# A fitted model's guesses for materials that may not exist (not simulated directly)

hafnium zinc aluminum germanide (HfZn$_2$Al$_2$Ge$_2$) in P$\bar{3}$m1, #164 was studied in ML-r2SCAN, where its r2SCAN plasma frequency equals 4.6 eV. intermetallic Fe$_2$CoAl in Pmmm, #47 was studied in ML-r2SCAN, where its ħω_p equals 5.3 eV. Hf9W4Ni in P63/mmc was studied in ML-r2SCAN, where its ħω_p equals 2.0 eV. calcium yttrium zirconium nitride (CaY$_2$Zr$_3$N$_6$) in C2/m, #12 was studied in ML-r2SCAN, where its ħω_p equals 5.0 eV. Within ML-r2SCAN, intermetallic Rh$_2$HfTa in Fm$\bar{3}$m, #225 is found to have a ħω_p of 5.9 eV. Within ML-r2SCAN, La2TcIr4Ga3 in P-4m2 is found to have a ħω_p of 2.4 eV. Zr4Al6Co9C6 in R-3m was studied in ML-r2SCAN, where its r2SCAN plasma frequency equals 1.9 eV. Within ML-r2SCAN, intermetallic Zr$_2$FeCu in Fm$\bar{3}$m, #225 is found to have a ħω_p of 4.4 eV. Within ML-r2SCAN, intermetallic SrPdPt$_2$Ga$_4$ in R$\bar{3}$m, #166 is found to have a ħω_p of 5.3 eV. Hf8Au3Zn in P4/mmm was studied in ML-r2SCAN, where its ħω_p equals 3.4 eV. Within ML-r2SCAN, intermetallic Nb$_6$Hf$_5$Al in Immm, #71 is found to have a ħω_p of 3.9 eV. intermetallic VCoNiAl in I$\bar{4}$3m, #217 was studied in ML-r2SCAN, where its ħω_p equals 2.6 eV. Within ML-r2SCAN, AgTi4As5 in P6/mmm is found to have a ħω_p of 2.9 eV. Within ML-r2SCAN, Ni2TeSn4 in R-3m is found to have a ħω_p of 4.8 eV. intermetallic Mo$_2$AlNi$_2$ in Cmce, #64 was studied in ML-r2SCAN, where its ħω_p equals 3.4 eV. intermetallic Al$_2$Cu$_2$Pt in I4/mmm, #139 was studied in ML-r²SCAN, from the Fermi surface, where its average plasma frequency equals 6.7 eV.